Surrogate-model predictions

Compound	Functional	Remark	Work of separation W_sep [J m-2]
cubic In2O3 (110)/orthorhombic ScAlO3 (001) interface	surrogate r2SCAN+rVV10	-	2
cubic TiC (100)/α-Ga (111) interface	surrogate r2SCAN+rVV10	-	1.7
rhombohedral Pt3Te4 (0001)/α-BaCu2S2 (101) interface	surrogate r2SCAN+rVV10	this method failed a lab check: work of separation	0.5
rock-salt ThP (100)/CsCl-type NdCd (110) interface	surrogate r2SCAN+rVV10	-	1.6